| Crystal | Space group | Theory | Free-carrier plasma frequency [eV] |
|---|---|---|---|
| V3S4 | Pbcn | ML-DFT-r2SCAN | 0.45 |